According to ML-r2SCAN with HSE06 band edges, interstitial Mo in CaMoO4 (P2/c) (in the growth that favours it most) (remark: further charges may be stable) has a formation energy with the Fermi level at midgap of 0.2 eV. At the ML model of the study of a defect (r2SCAN, against HSE06's band edges, with one trapped carrier's self-interaction removed) level, the point defect H_i in CoGaAl2O6 (Cm) (remark: further charges may be stable) shows an energy of formation of the defect with the Fermi energy at the gap centre, in the growth limit that favours it of 0.7 eV. At the ML-r²SCAN level, the RhGa/O-terminated diamond (111) interface shows an interface energy of -3.0 J/m². At the ML-r²SCAN level, Zn2PbO4 (Imma) shows an optical dielectric constant of 5.1. According to ML-r²SCAN, Y6CrSi2S14 (P1) has an effective mass (holes) of 14 m_e. At the ML-r2SCAN+rVV10 level, a cubic TiN (100)/tetragonal KInTe2 (110) junction, fit 2 (remark: this method failed a lab check) shows a work per unit area to separate the interface into two free surfaces of 0.3 J/m². According to ML-r2SCAN+rVV10 with HSE06 band edges, the point defect Se_P in BaP32Pd3 (Pc) (at the allowed chemical potentials that minimize its formation energy) (remark: further charges may be stable) has a formation energy with the Fermi level at midgap of 0.9 eV. At the ML-HSE06 level, Ni2Cu2Zn3In (R-3m) shows an E_f of -0.1 eV atom⁻¹. According to ML-r2SCAN with HSE06 band edges, the Ta2Co/InAs (100) interface (remark: this method failed a lab check) has an electron barrier height of -0.3 eV. According to ML-r2SCAN+rVV10, monolayer HfSe2 on Al(111) has a rigid work of separation of 0.5 J/m². According to ML-r2SCAN+rVV10, Zn6Ge10P39Te45 glass (at.%) (remark: a learned potential made the glass) has a Young's modulus of 25 GPa. At the ML-r²SCAN level, the (211) surface of Y2BaCu2 (P4/mbm) shows an electron work function of 2.7 eV. At the ML-r2SCAN with hybrid band edges level, a-Ga0.8Zr0.2O1.6 deposited on Si (remark: a learned potential made the glass; this method failed a lab check) shows a CBM of Ga0.8Zr0.2O1.6 relative to Si of 0.0 eV. According to ML-r²SCAN, the TaC/InAlAs2 (001) interface has an interface energy of 1.3 J/m². At the ML-r²SCAN level, KY3In2Se6 (C2/m) shows an electron band mass of 0.8 m_e. At the ML-r²SCAN level, Ca5Nd6O8Cl12 (Immm) shows a directionally averaged lattice thermal conductivity κl at 300 K for a monoisotopic composition (Peierls–Boltzmann equation, r2SCAN) of 1.3 W m-1 K-1. At the ML-r²SCAN level, NdNi2Sb2 (P4/nmm) shows a plasma frequency of 3.8 eV. According to ML-HSE06, Li on Se's site in NH4LiSeO4 (Cm) (remark: further charges may be stable) has a donor level (+1/0) above Ev of 1.9 eV. According to an ML model of the study of adsorption in HSE06+D4 (starting from r2SCAN's structures), the Sc4Fe3Ga16 (001) surface (P2_1) has a chlorine adsorption energy E_ads at the HSE06-D4 level of -1.7 eV. At the ML-r2SCAN+U level, CaLaAlO4 (I4mm) shows an E_f of -3.5 eV atom⁻¹. At the ML model of a learned potential level, Ga11Ge4Sb18Te54Se13 glass (at.%) shows a specific mass of 5.6 g/cm³. At the ML model of a learned potential level, Si11As47Se22S20 glass (at.%) shows a specific mass of 3.5 g/cm³. According to ML-r2SCAN with HSE06 band edges, TiCu2Al on Ga2AsSb(110) (remark: this method failed a lab check) has an electron barrier height of -0.1 eV. According to ML-r²SCAN, the BaGa3Er2ScHfO12 (010) surface (P-1) has an E_surf of 1.3 J/m². According to ML-HSE06, the point defect N_Mg in Mg3Te2Se (Cc) (remark: further charges may be stable) has an acceptor level (0/-1) above Ev of 1.5 eV. At the ML-r²SCAN level, a-SiTaTiOx (Si:Ta:Ti = 89:7:4) (remark: a learned potential made the glass) shows an E_form of -2.9 eV atom⁻¹. At the ML-r2SCAN+D3 level, amorphous As49Sb8Se43 (remark: a learned potential made the glass) shows an E_form of 0.0 eV atom⁻¹. According to ML-r²SCAN, the AgNb3O8 (101) surface (P2_1/c) (from the bulk band edges) has an ionization potential (IP) of 7.2 eV. According to ML-r2SCAN+rVV10 with HSE06 band edges, a RuAl (110) coating on YVO4 (100) has an electron barrier height of 0.4 eV. According to ML-HSE06, Sr2Cu3O4Br2 (Pmm2) has an estimated E_gap of 2.8 eV. According to ML-r2SCAN+rVV10, two-layer Ta2O5 (remark: this method failed a lab check) has an energy per unit area required to separate the layers of 0.43 J/m². At the ML-HSE06 level, the SiO2 (101) surface (Pnma) (from the bulk band edges) shows an ionization potential (IP) of 10.7 eV.